Surrogate-model predictions

Q: What does ML-r2SCAN+rVV10 give for the Y5Ge3(10-10)/TiSi2(010) [Fddd] interface?
A: The work of separation W_sep is 2.4 J/m².

Task: estimate the ML-r2SCAN+rVV10 result for the ZrTe2(0001)/NiSi2(110) interface.
Answer: work of separation W_sep 0.4 J/m²

Q: What does ML-r2SCAN+rVV10 give for the ZrAl3(001)/hexagonal Co(10-10) interface?
A: The work of separation W_sep is 3.7 J/m².

Q: What does ML-r2SCAN+rVV10 give for the MnPt(101)/CaHBr(001) interface (remark: this method failed a lab check: work of separation)?
A: The work of separation W_sep is 0.3 J/m².

Task: estimate the ML-r2SCAN+rVV10 result for the HfMo2(111)/hexagonal GaN(10-10) interface (remark: this method failed a lab check: work of separation).
Answer: work of separation W_sep 3.4 J/m²

Task: estimate the ML-r2SCAN+rVV10 result for the Co2MnGa(100)/tetragonal HfO2(001) interface (remark: this method failed a lab check: work of separation).
Answer: work of separation W_sep 1.7 J/m²

Task: estimate the ML-r2SCAN+rVV10 result for the VTc(110)/KTbS2(10-14) interface (remark: this method failed a lab check: work of separation).
Answer: work of separation W_sep 1.9 J/m²

Task: estimate the ML-r2SCAN+rVV10 result for the TiO(201)/ThSe(100) interface.
Answer: work of separation W_sep 1.7 J/m²